| Compound | Symmetry | Functional | Remark | Result |
|---|---|---|---|---|
| interface between crystalline Zr3HfN4 and a-HfO2, with 4.5 interfacial O atoms per nm² | - | ML-r2SCAN | a learned potential made the glass; this method failed a lab check | effective work function 4.05 eV |
| cubic Al2Pt | Fd-3m, cubic | ML-r2SCAN | - | shear modulus 55 GPa |